Estimates from a network trained on simulations for possibly hypothetical materials.

silicon nitride (Si₃N₄) (#176), phosphorus atom occupying a silicon lattice site (P_{Si}), in the growth limit that most favours this defect | ML-r²SCAN with HSE06 band edges (remark: further charges may be stable) | defect formation enthalpy with the Fermi energy at midgap 1.41 eV
Ba₇GeN₆ (#60), potassium atom occupying a barium lattice site (K_{Ba}) | ML-r²SCAN with HSE06 band edges (remark: further charges may be stable) | (0/-1) charge transition level above the VBM 0.40 eV
InSiSe₃ bilayer | ML-r²SCAN+rVV10 (remark: this method failed a lab check) | W_sep 0.251 J m⁻²
Al₀.₈₇₅Ga₀.₁₂₅As₀.₁₈₇₅P₀.₆₈₇₅Sb₀.₁₂₅–AlAsP (37.5% P) heterointerface on a (001) GaAs substrate | ML-HSE06 with spin–orbit coupling (remark: this method failed a lab check) | VBM of Al₀.₈₇₅Ga₀.₁₂₅As₀.₁₈₇₅P₀.₆₈₇₅Sb₀.₁₂₅ relative to AlAs₀.₆₂₅P₀.₃₇₅ 0.23 eV
InAgCa₄O₆ (#63) | ML-r²SCAN | low-frequency dielectric constant 14.2
W₂LiO₄Cl₅ (#2), temperature: 300 | ML-r²SCAN+rVV10 | average lattice thermal conductivity κL at 300 K without isotope scattering (Boltzmann transport equation, r2SCAN) 1.50 W/m-K
Mo₂N contact on GaAs(100) | ML-r²SCAN | areal energy density of the interface 1.22 J m⁻²
Cu with Y in solid solution (700 K) | ML-r²SCAN | grain boundary segregation free energy -1.42 eV
ZnSe–InGaAs (12.5% In) heterointerface on a (110) Ge substrate | ML-HSE06 with spin–orbit coupling (remark: this method failed a lab check) | VBM of ZnSe relative to In₀.₁₂₅Ga₀.₈₇₅As -1.03 eV
Ir(111)/1L α-In₂Se₃ (octahedral In down) junction | ML-r²SCAN+rVV10 | work of separation without relaxation 1.65 J m⁻²
CdLiRbSe₂ (#119) | ML-r²SCAN+rVV10 | shear modulus 15.2 GPa
AlGa₃Co₄ (#123) | ML-r²SCAN | bare plasma frequency ωpl 4.26 eV
Mo₃Li₂O₂F₁₃ (#146) | ML-r²SCAN+U | effective hole mass 19.3 m₀
OsSi15C16 (Cm), Si on Os's site, in the growth that favours it most | ML-r²SCAN with HSE06 band edges (remark: further charges may be stable) | defect formation enthalpy with the Fermi energy at midgap 1.14 eV
TaRu contact on GaSb(100) | ML-r²SCAN | areal energy density of the interface 0.45 J m⁻²
amorphous Al₀.₇₁B₀.₂₉O₁.₀₁₈N₀.₃₂₁ | ML-r²SCAN+rVV10 (remark: a learned potential made the glass) | formation energy -2.54 eV atom⁻¹
Al3Ti on amorphous Al2O3 with 2 O/nm² between them | ML-r²SCAN (remark: a learned potential made the glass) | ideal work of separation with unrelaxed surfaces 1.83 J m⁻²
Pd₂B contact on InGaP₂(001) | ML-r²SCAN | areal energy density of the interface 0.47 J m⁻²
amorphous 76.5TeO₂-13La₂O₃-10.5Ta₂O₅ (mol%) | ML-r²SCAN+rVV10 (remark: a learned potential made the glass) | modulus of elasticity 51.5 GPa
a-Hf₀.₈Si₀.₂O₂ deposited on SiGe₃ | ML-r²SCAN with hybrid band edges (remark: a learned potential made the glass; this method failed a lab check) | CBO (Hf₀.₈Si₀.₂O₂ relative to SiGe₃) 2.59 eV
Fm3̄m NdTe(100) on P2₁/c HfO₂(101̄) | ML-r²SCAN+rVV10 with HSE06 band edges (remark: this method failed a lab check; 4f levels left out) | barrier height ΦBn 1.03 eV
NaSbS3/Na0.5Ag0.5SbO3 on BaTi0.5Ge0.5O3(001) | an ML model of a dielectric-dependent hybrid with spin–orbit coupling (remark: this method failed a lab check) | VBM of NaSbS₃ relative to Na₀.₅Ag₀.₅SbO₃ -0.68 eV
amorphous 45SiO₂-37SrO-18MgO (mol%) | an ML model of a learned potential | density (d) 3.40 g/cm3
amorphous 50.3SnO₂-17Ga₂O₃-32.7ZnO (mol%) | ML-r²SCAN+rVV10 (remark: a learned potential made the glass) | mass per unit volume 6.06 g/cm3
Th₃Cu₂S₇ (#1), nitrogen atom occupying a sulfur lattice site (N_{S}) | an ML model of the study of a defect (r²SCAN, against HSE06's band edges) (remark: further charges may be stable) | defect formation energy (DFE) with EF at the center of the band gap, under defect-favoring growth conditions 2.00 eV
Ni₂Ge contact on AlP(110) | ML-r²SCAN | areal energy density of the interface 1.03 J m⁻²
La8ReSeCl13 (C2/c), (20-1) surface | ML-r²SCAN+rVV10 | ionization potential (IP) 3.68 eV
TiZnCo₂Te₄ (#121) | ML-HSE06+D3 (remark: without LO-TO splitting) | maximum zone-center phonon frequency (no LO-TO splitting) 275 cm⁻¹
Os₃Ru/a-Al₂O₃ interface | ML-r²SCAN (remark: a learned potential made the glass; this method failed a lab check) | metal gate effective work function 4.58 eV
HgCd8Be7O16 (I-4) | ML-r²SCAN | shear modulus 48.9 GPa
amorphous As₃₆Sb₅Se₃₇Te₂₂ | ML-r²SCAN+D3 (remark: a learned potential made the glass) | formation energy 0.02 eV atom⁻¹
P63mc CdSe(11-20) on P63/mmc InSe(0001) | ML-r²SCAN+rVV10 with HSE06 band edges | VBM of CdSe relative to InSe -0.29 eV